Compound, Space group, Theory, Result
K₂ZnH₄ (potassium tetrahydridozincate), "Pnma, orthorhombic", ML-HSE06, electronic contribution to the dielectric constant 2.85
Hf₃Mg₅Al₆VN₁₄, "Pbcm, orthorhombic", ML-r2SCAN, high-frequency dielectric constant ε_∞ (r2SCAN) 6.50
NaReO4, P21/c, ML-PBE0, electronic contribution to the dielectric constant 2.39
Ca₁₆Mg₃ZnSe₂₀, "P-1, triclinic", ML-r2SCAN, high-frequency dielectric constant ε_∞ (r2SCAN) 5.37
BaBiCuS₃, "Cmcm, orthorhombic", ML-HSE06, electronic contribution to the dielectric constant 7.70
Al₂SiTe, "I-42d, tetragonal", ML-r²SCANh, electronic contribution to the dielectric constant 9.3
Mg₂Pd₃Ti₂O₁₂, "P-1, triclinic", ML-HSE06, electronic contribution to the dielectric constant 5.54
LaAlN₂, "P2₁, monoclinic", ML-r2SCAN, high-frequency dielectric constant ε_∞ (r2SCAN) 6.39
Nd₂SrRuO₆, "P2₁/c, monoclinic", ML-HSE06, electronic contribution to the dielectric constant 4.46
SrNdGaO₄, "P2₁/c, monoclinic", ML-HSE06, electronic contribution to the dielectric constant 3.58
SiP₂O₆, "C2/c, monoclinic", ML-HSE06, electronic contribution to the dielectric constant 2.52
Rb₂AgTaS₄, "Fddd, orthorhombic", ML-HSE06, electronic contribution to the dielectric constant 3.73